Note: every value here is a machine-learned estimate of the named method's result; none was calculated or measured. Some random noise has been added.

System: interstitial aluminum neighboring nickel at an interstitial site in theta-alumina; functional: ML-predicted HSE; binding energy (positive if they attract) (between neutral defects): 0.2 eV.
Method: ML-predicted HSE; property: pair binding energy for neutral pair from neutral constituents (isolated defects minus complex); structure: the complex formed by boron replacing copper and an interstitial chromium atom in red copper oxide (Pn-3m, cubic); value: 2.36 eV.
Note that the ML-predicted HSE complex binding energy for neutral defects (positive = bound) for the Fe–Ni complex (Feᵢ–Ni_Ti) in rutile titanium(IV) oxide is about 3.1 eV.
Next is the zirconium-phosphorus pair (Zrᵢ–P_O) in alpha-quartz silicon dioxide (P3₂21), where ML-predicted HSE puts the binding energy (positive if they attract) (between neutral defects) at about 5.3 eV.
ML-predicted HSE binding energy (positive if they attract) (between neutral defects) for Au on Ge's site next to Fe on Ge's site in rutile GeO2 (P42/mnm): 1.2 eV.
The binding energy (neutral defects, positive if bound) for V_Be-Mo_i in wurtzite BeO, according to ML-predicted HSE, is 12.5 eV.
Estimated binding energy (positive if they attract) (between neutral defects) for the (Sᵢ–Vac_Zn) defect complex in IGZO (#10, an ordered alloy) (ML-predicted HSE): 5.2 eV.
